These calculated values have been blurred a little, so none is exact.

If approximate HSE06 + spin-orbit coupling is used for B substituting for Si in plane 3 (site 1, 4 Si neighbors) at the a-Ti0.50Si0.50/Si interface, sample 13, the resulting ΔΦBn is about 0.4 eV.
The entry for B substituting for Si in plane 4 (site 3, 4 Si neighbors) at the a-Ti0.50Si0.50/Si interface, sample 6 records the approximate HSE06 + spin-orbit coupling dopant segregation energy referenced to the bulk as about -0.51 eV.
Based on approximate HSE, the E_CBM - E(+2/+1) for a nearest-neighbor Si_{In}–Zn_{In} pair in cubic In2O3 (remark: the host may rearrange around Si_In–Zn_In(+2)) is estimated at 2.0 eV.
The energy of segregation from the silicon interior to the interface for the bromine interstitial defect at the interface formed by Si0.5Ge0.5 on the (110) face of silicon (1.19×10¹⁴ per cm²) (remark: another sort of site lies lower; the alloy is an ordered stand-in), according to approximate HSE, is -0.2 eV.
Note on the Si0.5Ge0.5/Ge(001) heterojunction with an interfacial Ge or Si atom replaced by In (0.78×10¹⁴ per cm²) (remark: the alloy is an ordered stand-in): energy of segregation from the germanium interior to the interface with approximate r²SCAN is 0.0 eV.
Checked the approximate r2SCAN with HSE06 band edges hole injection barrier for ZrBi on SiGe(110) (remark: this method failed its lab check) and got 0.6 eV.
Result for a NbN (10-10) (P-6m2) contact on CaCN2 (01-12) (R-3m) (remark: this method failed a lab check: a barrier's change between two metals on one substrate), approximate r2SCAN+rVV10 with HSE06 band edges level, hole injection barrier: 1.4 eV.
With the approximate r²SCAN functional, the barrier to long-range migration in three dimensions for interstitial helium diffusion in zinc-blende GaAs (F-43m, no. 216, q = 0) works out to 0.72 eV.
The approximate HSE result for the binding energy of the complex (neutral defects, energy released on pairing) of a nearest-neighbor Be_{Al}–O_{As} pair in B3 AlAs is about 2.5 eV.
We report the approximate HSE interfacial segregation energy relative to bulk In0.5Al0.5P for Se in place of P at the interface of In0.5Al0.5P on In0.5Ga0.5P(001) (1.55×10¹⁴ per cm²) as -0.03 eV.
For Si on In's site next to a vacancy of In in CuAu-I ordered InGaAs2 (P-4m2, an ordered alloy), we find the approximate HSE E(-1/-2) - E_VBM to be about 0.71 eV.
Within the approximate r2SCAN+rVV10 with HSE06 band edges approximation, the conduction band step from La2O2Se to MoO3 for Pnma MoO3(100) on P-3m1 La2O2Se(0001) takes the value about -3.54 eV.
When N-doped Au at 650 K is treated with approximate r²SCAN, the segregation free energy at grain boundaries (ΔF_seg) is -0.24 eV.
We consider Ga_Ge or Ga_Si at the Ge/Si(110) interface (0.8×10¹⁴ per cm²), for which the approximate r²SCAN energy of segregation from the silicon interior to the interface is -0.41 eV.
System: interstitial fluorine diffusion in β-Ga2O3 (C2/m, no. 12, q = +1) (remark: The lowest form's or the saddle's largest moves, in the smaller cell and then in HSE06, add up to over 0.8 Å, so HSE06's value is less sure; At the highest saddle the closed shell isn't the lowest electronic state); functional: approximate r²SCAN; upper limit of the migration energy within the (2 0 -1) plane: 2.67 eV.
The predicted barrier to long-range migration in three dimensions for interstitial ruthenium diffusion in bixbyite In2O3 (Ia-3, no. 206, q = +4, unpaired electrons: 2) (remark: The lowest form's or the saddle's largest moves, in the smaller cell and then in HSE06, add up to over 0.8 Å, so HSE06's value is less sure), using approximate r²SCAN, is 1.79 eV.
